Surrogate-model predictions

VRh₃(110) with a NiSb(101̄0) overlayer was studied in ML-predicted r²SCAN+rVV10, where its work of separation equals 4.25 J/m².